Estimates for ideal, clean interfaces

formula; theory; remark; work of interfacial separation [J m⁻²]
Rh (111) deposited on ZnO2H2 (010); ML-r2SCAN+rVV10; this method failed a lab check: work of separation; 1.57